Estimated by a model fitted to DFT

{"formula": "tetragonal Mo₃B₂(110) grown on hexagonal C(0001)", "xc": "ML-estimated r²SCAN+rVV10", "work of separation [J/m²]": 1}